Neural-network predictions for known or invented materials

When BaSrSbInO6 (F-43m) is calculated with ML-DFT (r2SCAN), the predicted band-gap deformation potential dE_g/d ln V is -11.00 eV.

We ran ML-DFT (r2SCAN) on Al2Mg2O5 (#74) and found that its predicted band-gap deformation potential dE_g/d ln V is -8.00 eV.

We ran ML-r²SCAN+rVV10 on GaKTe2 (#122) and found that its predicted band-gap deformation potential dE_g/d ln V is 1.71 eV.

When BiCu2O2(PO4) (P-4) is calculated with ML-DFT (r2SCAN), the predicted band-gap deformation potential dE_g/d ln V is -0.18 eV.

We ran ML-DFT (r2SCAN) on RuTa3As6O24 (#146) and found that its predicted band-gap deformation potential dE_g/d ln V is -0.24 eV.

We ran ML-DFT (r2SCAN) on Tl3HSe2O8 (C2/m) and found that its predicted band-gap deformation potential dE_g/d ln V is 2.23 eV.

When ZnBiB5O10 (#10) is calculated with ML-DFT (r2SCAN), the predicted band-gap deformation potential dE_g/d ln V is -3.55 eV.

We ran ML-DFT (r2SCAN) on Y13La3S24 (#1) and found that its predicted band-gap deformation potential dE_g/d ln V is 2.06 eV.

We ran ML-DFT (r2SCAN) on GaVTlSe3S (#24) and found that its predicted band-gap deformation potential dE_g/d ln V is 0.82 eV.

When Hf2ICl3O12F4 (P213) is calculated with ML-r²SCAN+rVV10, the predicted band-gap deformation potential dE_g/d ln V is -0.59 eV.

When SnAgYS3 (#11) is calculated with ML-r²SCAN+rVV10, the predicted band-gap deformation potential dE_g/d ln V is 2.95 eV.

We ran ML-DFT (r2SCAN) on InAl2F9 (P321) and found that its predicted band-gap deformation potential dE_g/d ln V is -2.01 eV.